# Predictions of a model fitted to DFT for real and hypothetical materials (not simulated directly)

formula; symmetry; system; functional; remark; result
NbI4; C2/m; (11-2) surface; ML-r2SCAN+rVV10; -; surface energy σ 0.2 J/m²
lithium calcium nitride (LiCaN); P4/nmm, #129; -; ML-r2SCAN+rVV10; -; bulk modulus K 73 GPa
RuMo2S3IBr2; F-43m, #216; -; ML-r2SCAN+rVV10; without LO-TO splitting; highest Γ-point phonon frequency 444 cm^-1
Co3Ag gate on alumina, with 2 O/nm² at the interface; -; -; ML-r2SCAN; a learned potential made the glass; work per unit area to separate the interface without relaxation 1.4 J/m²